Machine-learning estimates, not calculations

formula & method & remark & work per unit area to separate the interface into two free surfaces [J/m2] \\
\hline
cubic YPd₃(100) deposited on NaCl-type ThGe(100) & ML-estimated r²SCAN+rVV10 & - & 3.01 \\
orthorhombic PtGe(011) deposited on orthorhombic CsCuO(110) & ML-estimated r²SCAN+rVV10 & this method failed a lab check: work of separation & 0.57 \\